Surrogate-model predictions

| Crystal | Symmetry | System | Functional | Remark | Result |
|---|---|---|---|---|---|
| 4H-SiC | P63mc | Pt on Si's site next to Sb on Si's site | ML-HSE06 | shallow levels aren't counted | (0/−1) defect level above the top of the valence band 2.13 eV |
| alpha-quartz SiO2 | P3221 | I on O's site next to N on O's site | ML-estimated HSE06 | shallow levels aren't counted | (+3/+2) defect level above the top of the valence band 0.24 eV |
| zircon (ZrSiO4) | - | lithium-beryllium pair (Li_Zr–Be_Si) | ML-HSE06 | shallow levels aren't counted | (−4/−5) defect level above the top of the valence band 3.07 eV |
| InGaZnO4 | P2/m | Mg on Zn's site next to Sr on Ga's site, an ordered alloy | estimated HSE06 | shallow levels aren't counted | (0/−1) defect level above the top of the valence band 0.72 eV |
| zinc-blende ZnSe | - | molybdenum-germanium pair (Mo_Zn–Ge_Zn) | ML-predicted HSE06 | shallow levels aren't counted | (+3/+2) defect level above the top of the valence band 0.6 eV |
| MgO | Fm-3m | F on O's site next to Sn on Mg's site | ML-HSE06 | shallow levels aren't counted | (+3/+1) defect level above the top of the valence band 3.69 eV |
| zincite (zinc oxide) | - | titanium-tin pair (Ti_Zn–Sn_Zn) | ML-HSE06 | shallow levels aren't counted | (+4/+2) defect level above the top of the valence band 1.47 eV |
| zinc-blende GeSi | - | iron-iodine pair (Fe_i–I_Si), alloy with ordered site occupancy | ML-predicted HSE06 | shallow levels aren't counted | (0/−1) defect level above the top of the valence band 1 eV |
| m-zirconia | - | zirconium-beryllium pair (Zr_i–Be_i) | ML-predicted HSE06 | shallow levels aren't counted | (−1/−2) defect level above the top of the valence band 5.08 eV |
| alpha-alumina | R-3c | cobalt-fluorine pair (Co_i–F_O) | estimated HSE06 | shallow levels aren't counted | (+1/0) defect level above the top of the valence band 6.25 eV |
| wurtzite beryllium oxide | P63mc | hydrogen-phosphorus pair (H_i–P_Be) | ML-predicted HSE06 | shallow levels aren't counted | (+4/+2) defect level above the top of the valence band 2.01 eV |
| zinc-blende InP | F-43m | Li on In's site next to Mg on In's site | ML-estimated HSE06 | shallow levels aren't counted | (−1/−2) defect level above the top of the valence band 0.46 eV |